ML-r²SCAN on a learned potential's paths gives N migration by the vacancy mechanism in Ba2Ni3N2 (Aea2) (path: the easiest) a migration energy barrier of 1.75 eV.